Properties predicted by machine learning for possibly hypothetical materials.

When PrNaO2 (space group R-3m, No. 166) is calculated with ML-r2SCAN meta-GGA, the incompressibility is 77 GPa.

We ran ML-r2SCAN+rVV10 on In2ScS4 (space group R-3m, No. 166) and found that its incompressibility is 37 GPa.

When CrPTe (space group P213) is calculated with ML-r2SCAN meta-GGA, the incompressibility is 85 GPa.

We ran ML-r2SCAN+rVV10 on Bi8Cu3Pr4 (space group P-42m, No. 111) and found that its incompressibility is 64 GPa.

We ran ML-r2SCAN meta-GGA on V7Ta3Si6 (space group Cm, No. 8) and found that its incompressibility is 209 GPa.

We ran ML-r2SCAN meta-GGA on CuRh3Si2 (space group Pm, No. 6) and found that its incompressibility is 216 GPa.

We ran ML-r2SCAN meta-GGA on RhScLa (space group P2_1/m, No. 11) and found that its incompressibility is 55 GPa.

We ran ML-r2SCAN meta-GGA on CrGaAl (space group P4/nmm) and found that its incompressibility is 92 GPa.

We ran ML-r2SCAN+rVV10 on Ba5Eu3Si5Ag4S20 (space group P-1, No. 2) and found that its incompressibility is 46 GPa.

When TaSn (space group P213) is calculated with ML-r2SCAN meta-GGA, the incompressibility is 153 GPa.

We ran ML-r2SCAN+rVV10 on PbCa3Te4 (space group Pmmm, No. 47) and found that its incompressibility is 42 GPa.

When TiLuLiO4 (space group P4/nmm, No. 129) is calculated with ML-r2SCAN meta-GGA, the incompressibility is 140 GPa.

When CsSrLa6Te4Ru2 (space group Pm, No. 6) is calculated with ML-r2SCAN+rVV10, the incompressibility is 36 GPa.

When SnPtTe (space group P2_13, No. 198) is calculated with ML-r2SCAN+rVV10, the incompressibility is 113 GPa.

When Ca2BeSO4F4 (space group Amm2, No. 38) is calculated with ML-r2SCAN+U+rVV10, the incompressibility is 79 GPa.

We ran ML-r2SCAN+rVV10 on Ba6S5 (space group C2/m, No. 12) and found that its incompressibility is 37 GPa.

When In4MgAs2S4 (space group I-42d, No. 122) is calculated with ML-r2SCAN+rVV10, the incompressibility is 45 GPa.

When In2K4S5 (space group P-1, No. 2) is calculated with ML-r2SCAN+rVV10, the incompressibility is 23 GPa.

We ran ML-r2SCAN+D4 on sodium tellurite (Na2TeO3) (space group P-1, No. 2) and found that its incompressibility is 36 GPa.

We ran ML-r2SCAN meta-GGA on BiAl2Ca3O9 (space group P-3m1, No. 164) and found that its incompressibility is 164 GPa.

We ran ML-r2SCAN meta-GGA on Lu6CaS8 (space group Fm-3m, No. 225) and found that its incompressibility is 89 GPa.

We ran ML-r2SCAN meta-GGA on CrTiO5 (space group Pnna) and found that its incompressibility is 35 GPa.

We ran ML-r2SCAN meta-GGA on InGe3N5 (space group P2_1/c, No. 14) and found that its incompressibility is 137 GPa.

When Mo4Ta3Zr (space group Im-3m, No. 229) is calculated with ML-r2SCAN meta-GGA, the incompressibility is 219 GPa.